Estimates for ideal, clean interfaces

Mn5Si3-type Ti5Si3(10-10) grown on rhombohedral perovskite PrAlO3(10-14) by ML-r²SCAN+rVV10 (remark: this method failed a lab check: work of separation) -> work of separation 2.44 J/m2
Pm-3m PrMg(100) on P4/mmm MnIr(112) by ML-r²SCAN+rVV10 -> work of separation 3.42 J/m2